| Crystal | Theory | Remark | φ_Bp [eV] |
|---|---|---|---|
| Cmcm TiSi2(010) contact on Pnma Cs2S(001) | ML-r2SCAN+rVV10 with HSE06 band edges | this method failed a lab check | 1.39 |
| I4/mmm TaNi2(110) contact on P63/mmc CuAlO2(10-10) | ML-r2SCAN+rVV10 with HSE06 band edges | this method failed a lab check | 1.90 |